CdNi(TeO$_3$)$_2$ in R3m, No. 160 / ML-r²SCAN / shear modulus 26.5 GPa
a-ZrO$_2$ with a crystalline Ti$_3$ScN$_4$ metal gate / ML-r²SCAN (remark: a learned potential made the glass; this method failed a lab check) / effective work function 3.63 eV
Rh in P63/mmc, dilute P solute / ML-r²SCAN / heat of solution from its element -0.80 eV
SrZn$_3$Au(110) slab in I4mm, No. 107 / ML-r²SCAN / work function 3.45 eV